ML-HSE06 + spin-orbit coupling predicts that the InxGa1−xP (x = 0.5)/ZnxMg1−xS (x = 0.0625) heterojunction, strained to GaAs (110) has an estimated Eg(Zn0.0625Mg0.9375S) of 4.4 eV.
ML-DFT (r2SCAN) gives the Ti-Ir compound Ti3Ir5 (No. 65) an ε2 at 1.5 eV excluding the intraband (Drude) term of 30.
ML-r2SCAN and r2SCAN+rVV10 gives AgYTeS (No. 166) a double refraction of 0.05.
ML-DFT (r2SCAN) predicts that CsHIF (No. 6) has a r2SCAN-calculated gap in the absence of spin-orbit effects of 4.7 eV.
ML-DFT (r2SCAN) gives hafnium titanium palladium sulfide (Hf3Ti6Pd16S8) (No. 115) an ε2 at 1.25 eV excluding the intraband (Drude) term of 25.
ML-r2SCAN+rVV10 shifted to the HSE06 gap predicts that rubidium scandium lead selenide (Rb2Sc2PbSe6) (No. 12) has a direct-transition absorption coefficient α(589 nm) of 8 per μm.
ML-r2SCAN + spin-orbit coupling predicts that sodium magnesium fluoride (NaMg2F5) (No. 63) has a conduction-band spin-splitting coefficient α of 0.000 eV Å.
ML-DFT (r2SCAN) predicts that the V-Ni-Ga compound VNi6Ga (No. 123) has a lowest plasmon frequency of 15 eV.
ML-DFT (r2SCAN) gives the La-Pd-Sn compound La8Pd2Sn (No. 12) a spectral width of the indefinite-permittivity range of 0.00 eV.
ML-DFT (r2SCAN) gives yttrium nickel arsenide (YNi3As2) (No. 12) a resistivity–mean free path product (ρλ) of 21 ×10⁻¹⁶ Ω m².
ML-r2SCAN+U gives EuAgGe3 (I4mm) a mean-field ordering temperature of 18 K.
ML-DFT (r2SCAN) gives the Sm-Nb-Os compound SmNbOs2 (No. 225) a second-order elastic constant C11 of 341 GPa.
ML-r2SCAN shifted to the HSE06 gap predicts that lanthanum arsenate (No. 109) has a direct optical absorption onset E_onset at 10 μm⁻¹ of 5.9 eV.
ML-DFT (r2SCAN) predicts that Y7Ga2 (P-31m) has a lowest plasmon frequency of 12 eV.
ML-r2SCAN+rVV10 predicts that Ba7Sb3O2 (No. 139) has an imaginary permittivity ε″ at 633 nm of 3.
ML-r2SCAN + spin-orbit coupling gives Si2O9P2 (No. 1) a conduction band spin-splitting energy of 0 meV.